# Properties predicted by machine learning for known or invented materials (not calculations)

Compound  Method  Remark  n-type Schottky barrier [eV]
BaSi in contact with Ge(001)  ML-r2SCAN with HSE06 band edges  this method failed a lab check  0.47
VB₂ in contact with AlN(101̄0)  ML-r2SCAN with HSE06 band edges  this method failed a lab check  2.62
CuS2 on Ge(110)  ML-r2SCAN with HSE06 band edges  this method failed a lab check  0.38
Ni₃Sn₄ in contact with diamond(001)  ML-r2SCAN with HSE06 band edges  this method failed a lab check  4.57
YC₂ in contact with Si(001), with interfacial Mg  ML-r2SCAN with HSE06 band edges  this method failed a lab check  0.33
ZrVSi in contact with GaAs(110)  ML-r2SCAN with HSE06 band edges  this method failed a lab check  0.51
Hf₅Si₃ in contact with Si(001), with interfacial Ba  ML-r2SCAN with HSE06 band edges  this method failed a lab check  0.23
Ti₂Ga in contact with 6H-SiC(0001)  ML-r2SCAN with HSE06 band edges  this method failed a lab check  0.69
MoIr in contact with 4H-SiC(0001)  ML-r2SCAN with HSE06 band edges  this method failed a lab check  1.58
Tl on GaN(10-10)  ML-r2SCAN with HSE06 band edges  this method failed a lab check  1.13
YCu2 on AlSb(001)  ML-r2SCAN with HSE06 band edges  this method failed a lab check  0.64
Mg2Y on AlGaN2(0001)  ML-r2SCAN with HSE06 band edges  this method failed a lab check  1.03
Ni₃B in contact with ZnS(001)  ML-r2SCAN with HSE06 band edges  this method failed a lab check  1.32
TiS on AlSb(110)  ML-r2SCAN with HSE06 band edges  this method failed a lab check  1.13
Au2Ga on InAlAs2(001)  ML-r2SCAN with HSE06 band edges  this method failed a lab check  0.72
MoNi₃ in contact with GaP(110)  ML-r2SCAN with HSE06 band edges  this method failed a lab check  1.24
Fe₃Si in contact with α-Ga₂O₃(0001)  ML-r2SCAN with HSE06 band edges  this method failed a lab check  0.70
AuPb3 on β-Ga2O3(100)  ML-r2SCAN with HSE06 band edges  this method failed a lab check  0.40
AuAl2 on ZnO(000-1)  ML-r2SCAN with HSE06 band edges  this method failed a lab check  0.21
Nb2Se3 on SiGe(110)  ML-r2SCAN with HSE06 band edges  this method failed a lab check  0.60
YS in contact with CdSe(101̄0)  ML-r2SCAN with HSE06 band edges  this method failed a lab check  -0.21
TiP in contact with diamond(001)  ML-r2SCAN with HSE06 band edges  this method failed a lab check  3.99
AuSb₂ in contact with ZnSe(001)  ML-r2SCAN with HSE06 band edges  this method failed a lab check  1.33
Ti₂In₅ in contact with Ga₂AsSb(001)  ML-r2SCAN with HSE06 band edges  this method failed a lab check  0.10